About these data: all values are estimated by a machine-learned model of the named method and are neither calculated nor measured. Some random noise has been added.

Within ML-estimated r2SCAN, the film-substrate work of separation (including relaxation, with the impurity remaining on the surface where it is more stable) for an overlayer of Re(0001) on Mo2N(001) (anti-anatase structure) with 2/3 ML of N at the buried interface (remark: not checked against measurements) comes to 3.38 J/m².
Within the ML-estimated r2SCAN+rVV10 approximation, the work of adhesion (energy per area to part the interface into relaxed surfaces, leaving the impurity where the energy is lower) for the Ru(0001)/B-ended ScB2(11-21) (aluminium diboride structure) junction incorporating 6.4 atoms of Si per square nanometre (remark: this method has passed no lab check, and failed one on pairs that react) takes the value 3.74 J/m2.
The ML-estimated r2SCAN+rVV10 result for the separation energy per unit area (after relaxation, impurity kept on the side that minimizes the energy) of Au(001) on CuAl2-type Ni2B(112) with O impurities at 1.3e15 cm⁻² where the two meet (remark: this method has passed no lab check, and failed one on pairs that react) is about 0.7 J/m².
ML-estimated r2SCAN | molybdenum disilicide-type MoSi2(101) coated with Tl(0001), with B at a coverage of 1/3 ML at the boundary (remark: not checked against measurements) | work of separation (relaxed, with the impurity staying on whichever surface gives the lower energy) | 0.92 J/m²
What does ML-estimated r2SCAN give for the work of separation (relaxed separated slabs minus the joined interface, per unit area, with the impurity on its preferred side) of the Pb(111)/Al-ended Ti2AlC(0001) (211 MAX structure) interface after the addition of C impurities at 6.9e14 cm⁻² (remark: not checked against measurements)? about 0.3 J/m2.
For reference, the ML-estimated r2SCAN relaxed work of separation (impurity left on the energetically preferred surface) for the Rh(001)/quartz-type SiO2(0001) stack with 5.8 H atoms per square nanometre between the layers (remark: not checked against measurements) is 0.2 J/m².
We consider TiN(001) on Ti-ended 312 MAX-type Ti3SiC2(0001) with 9.2e14 P atoms per square centimetre between them (remark: this method has passed no lab check, and failed one on pairs that react), for which the ML-estimated r2SCAN+rVV10 impurity-modified work of separation is 1.24 J/m2.
We consider the Au(111)-on-Sr-ended orthorhombic perovskite-type SrHfO3(101) interface carrying an amount of H equivalent to 0.65 ML (remark: not checked against measurements), for which the ML-estimated r2SCAN relaxed film-substrate work of separation is 1.1 J/m².
The film-substrate work of separation (including relaxation, with the impurity remaining on the surface where it is more stable) for Sn(100) bonded to Hf-ended orthorhombic perovskite-type SrHfO3(101) with 13.6 H atoms per square nanometre in between (remark: this method failed a lab check: a work of adhesion's change between two substrates), according to ML-estimated r2SCAN+rVV10, is 0.4 J/m².
